ML estimates for known or invented materials.

Task: estimate the ML-r2SCAN+rVV10 result for Sc0.04Ge0.2Te0.76 glass (remark: a learned potential made the glass).
Answer: formation energy 0.01 eV/atom

Q: What does ML-r2SCAN+rVV10 give for amorphous Bi88La10Si2 oxide (remark: a learned potential made the glass)?
A: The formation energy is -1.56 eV/atom.

Q: What does ML-r2SCAN give for amorphous Co62Fe29Ga9 (remark: a learned potential made the glass)?
A: The formation energy is 0.04 eV/atom.

Q: What does ML-r2SCAN give for amorphous Cu63W25Al12 (remark: a learned potential made the glass)?
A: The formation energy is 0.20 eV/atom.